Surrogate-model predictions

ML-estimated r²SCAN+rVV10 gives ScAl3 (100) grown on BaSnO3 (100) (remark: this method failed a lab check: work of separation) a work of separation of 2.9 J m-2.
ML-estimated r²SCAN+rVV10 predicts that Ni2Ge (100) grown on hexagonal CdSe (11-20) (remark: this method failed a lab check: work of separation) has a work of separation of 1.1 J m-2.
ML-estimated r²SCAN+rVV10 gives ZrB2 (10-11) grown on TiRe (111) a work of separation of 4.8 J m-2.
ML-estimated r²SCAN+rVV10 predicts that SrTl (110) grown on TiAl (110) has a work of separation of 1.6 J m-2.
ML-estimated r²SCAN+rVV10 gives Rb2PtCl6 (111) grown on B6P (01-12) a work of separation of 1.2 J m-2.
ML-estimated r²SCAN+rVV10 predicts that ScPO4 (110) grown on ZnSe2 (100) has a work of separation of 0.3 J m-2.
ML-estimated r²SCAN+rVV10 predicts that Pmmn Cu3Sn(100) on P6/mmm ZrB2(0001) has a work of separation of 3.6 J m-2.
ML-estimated r²SCAN+rVV10 gives AgInS2 (110) grown on CrN (100) a work of separation of 0.9 J m-2.
ML-estimated r²SCAN+rVV10 predicts that Ga (100) grown on CuAl2 (101) has a work of separation of 1.8 J m-2.
ML-estimated r²SCAN+rVV10 gives Pm-3m NdCd(100) on Fm-3m TaC(100) a work of separation of 2.2 J m-2.
ML-estimated r²SCAN+rVV10 predicts that Pt3Si (10-1) grown on WS2 (0001) (remark: this method failed a lab check: work of separation) has a work of separation of 0.6 J m-2.
ML-estimated r²SCAN+rVV10 predicts that the SiC (10−10) (4H type)–Pb (001) interface (remark: this method failed its lab check) has a work of separation of 1.7 J m-2.